Estimated by a model fitted to DFT

4H-SiC, one Cl atom in place of a host Si atom as a nearest neighbour of Cu at an interstitial site
functional: ML-predicted HSE06
binding energy for all-neutral constituents: 2.08 eV

monoclinic HfO2, Te on the O site beside In substituting for Hf
functional: ML-estimated HSE06
charge-conserving binding energy for In_Hf(-1) + Te_O(+6) → In_Hf–Te_O(+5): 2.05 eV